Estimated by a model fitted to DFT

ML-estimated r2SCAN+rVV10 run on P4/mbm Hf3Ge2(100) on Im-3m V(110) finished: work of separation = 3.72 J/m²
ML-estimated r2SCAN+rVV10 run on V3Sb(110)/fcc Co(111) interface finished: work of separation = 4.69 J/m²
ML-estimated r2SCAN+rVV10 run on Cmcm CaTi2O4(001) on P-31c Ti6O(0001) finished: work of separation = 3.03 J/m²
ML-estimated r2SCAN+rVV10 run on ScGe2(010)/Hf5Te4(110) interface finished: work of separation = 1.61 J/m²